{"compound": "Cs2Cd2ZnSiSb4", "space_group": "P42/mcm", "method": "ML-HSE06", "ΔE_f [eV/atom]": -0.27}
{"compound": "Au5Ru3Al3Nb5", "space_group": "P2_1/m", "method": "ML-r2SCAN", "ΔE_f [eV/atom]": -0.39}